## amorphous Si0.75Ge0.15Nb0.1Ox
ML-r²SCAN with HSE06's shift results
remark: a learned potential made the glass; this method failed a lab check
predicted Tauc gap: 5.28 eV

## amorphous Ge–Te–S (34 at.% Ge, 35 at.% Te and 31 at.% S)
ML-r²SCAN with HSE06's shift results
remark: a learned potential made the glass; this method failed a lab check
predicted Tauc gap: 0.79 eV

## amorphous Si43Al41B16 oxide
ML-r²SCAN with HSE06's shift results
remark: a learned potential made the glass; this method failed a lab check
predicted Tauc gap: 6.61 eV

## amorphous B0.68Hf0.32Ox
ML-r²SCAN with HSE06's shift results
remark: a learned potential made the glass; this method failed a lab check
predicted Tauc gap: 6.26 eV

## amorphous Al-Si-O-N (cation ratio Al:Si = 69:31, N/(N+O) = 0.3)
ML-r²SCAN with HSE06's shift results
remark: a learned potential made the glass; this method failed a lab check
predicted Tauc gap: 5.12 eV

## amorphous LaTaHfOx (La:Ta:Hf = 77:17:6)
ML-r²SCAN with HSE06's shift results
remark: a learned potential made the glass; this method failed a lab check
predicted Tauc gap: 5.05 eV

## amorphous La0.49Si0.4P0.11Ox
ML-r²SCAN with HSE06's shift results
remark: a learned potential made the glass; this method failed a lab check
predicted Tauc gap: 6.32 eV

## amorphous Nb74Al13N7Mg6 oxide
ML-r²SCAN with HSE06's shift results
remark: a learned potential made the glass; this method failed a lab check
predicted Tauc gap: 4.17 eV

## amorphous Ta0.65Si0.35Ox
ML-r²SCAN with HSE06's shift results
remark: a learned potential made the glass; this method failed a lab check
predicted Tauc gap: 4.93 eV

## amorphous SnTaZrOx (Sn:Ta:Zr = 80:13:7)
ML-r²SCAN with HSE06's shift results
remark: a learned potential made the glass; this method failed a lab check
predicted Tauc gap: 2.98 eV

## amorphous Al-B-Si-O-N (cation ratio Al:B:Si = 63:31:6, N/(N+O) = 0.5)
ML-r²SCAN with HSE06's shift results
remark: a learned potential made the glass; this method failed a lab check
predicted Tauc gap: 4.81 eV

## amorphous Nb60Ge22Ta18 oxide
ML-r²SCAN with HSE06's shift results
remark: a learned potential made the glass; this method failed a lab check
predicted Tauc gap: 4.33 eV

## amorphous Si-Al-Mg-Zr-O-N (cation ratio Si:Al:Mg:Zr = 45:29:18:8, N/(N+O) = 0.18)
ML-r²SCAN with HSE06's shift results
remark: a learned potential made the glass; this method failed a lab check
predicted Tauc gap: 4.84 eV

## amorphous Ga0.59Y0.3Al0.08Ti0.03Ox
ML-r²SCAN with HSE06's shift results
remark: a learned potential made the glass; this method failed a lab check
predicted Tauc gap: 4.26 eV

## amorphous BSiOx (B:Si = 77:23)
ML-r²SCAN with HSE06's shift results
remark: a learned potential made the glass; this method failed a lab check
predicted Tauc gap: 8.06 eV

## amorphous Ge0.6B0.4Ox
ML-r²SCAN with HSE06's shift results
remark: a learned potential made the glass; this method failed a lab check
predicted Tauc gap: 5.62 eV

## amorphous Si66Mg21Zr13 oxide
ML-r²SCAN with HSE06's shift results
remark: a learned potential made the glass; this method failed a lab check
predicted Tauc gap: 5.87 eV

## amorphous Al0.6Mg0.2Y0.12Si0.08Ox
ML-r²SCAN with HSE06's shift results
remark: a learned potential made the glass; this method failed a lab check
predicted Tauc gap: 5.64 eV

## amorphous Hf74Nb26 oxide
ML-r²SCAN with HSE06's shift results
remark: a learned potential made the glass; this method failed a lab check
predicted Tauc gap: 4.36 eV

## amorphous La-Hf-Y-O-N (cation ratio La:Hf:Y = 46:36:18, N/(N+O) = 0.25)
ML-r²SCAN with HSE06's shift results
remark: a learned potential made the glass; this method failed a lab check
predicted Tauc gap: 3.51 eV

## amorphous Ti–Ge–Se (30 at.% Ti, 51 at.% Ge and 19 at.% Se)
ML-r²SCAN with HSE06's shift results
remark: a learned potential made the glass; this method failed a lab check
predicted Tauc gap: 1.57 eV

## amorphous W-Al-O-N (cation ratio W:Al = 76:24, N/(N+O) = 0.79)
ML-r²SCAN with HSE06's shift results
remark: a learned potential made the glass; this method failed a lab check
predicted Tauc gap: 2.85 eV

## amorphous Ti–Ge–As (23 at.% Ti, 40 at.% Ge and 37 at.% As)
ML-r²SCAN with HSE06's shift results
remark: a learned potential made the glass; this method failed a lab check
predicted Tauc gap: 1.35 eV

## amorphous B-Si-O-N (cation ratio B:Si = 65:35, N/(N+O) = 0.47)
ML-r²SCAN with HSE06's shift results
remark: a learned potential made the glass; this method failed a lab check
predicted Tauc gap: 4.94 eV

## amorphous In–Te–Se (6 at.% In, 37 at.% Te and 57 at.% Se)
ML-r²SCAN with HSE06's shift results
remark: a learned potential made the glass; this method failed a lab check
predicted Tauc gap: 0.83 eV

## amorphous Si0.68Zr0.17Ba0.15Ox
ML-r²SCAN with HSE06's shift results
remark: a learned potential made the glass; this method failed a lab check
predicted Tauc gap: 5.92 eV

## amorphous As–Sb–Se (10 at.% As, 16 at.% Sb and 74 at.% Se)
ML-r²SCAN with HSE06's shift results
remark: a learned potential made the glass; this method failed a lab check
predicted Tauc gap: 1.30 eV

## amorphous S69Fe28Pb3 oxide
ML-r²SCAN with HSE06's shift results
remark: a learned potential made the glass; this method failed a lab check
predicted Tauc gap: 4.17 eV

## amorphous La-Hf-Al-O-N (cation ratio La:Hf:Al = 42:37:21, N/(N+O) = 0.21)
ML-r²SCAN with HSE06's shift results
remark: a learned potential made the glass; this method failed a lab check
predicted Tauc gap: 3.90 eV

## amorphous Mg–P–Te (41 at.% Mg, 19 at.% P and 40 at.% Te)
ML-r²SCAN with HSE06's shift results
remark: a learned potential made the glass; this method failed a lab check
predicted Tauc gap: 1.86 eV

## amorphous Zr18Se35Sr47
ML-r²SCAN with HSE06's shift results
remark: a learned potential made the glass; this method failed a lab check
predicted Tauc gap: 2.23 eV

## amorphous Ge–Si–Te–S (78 at.% Ge, 4 at.% Si, 7 at.% Te and 11 at.% S)
ML-r²SCAN with HSE06's shift results
remark: a learned potential made the glass; this method failed a lab check
predicted Tauc gap: 0.42 eV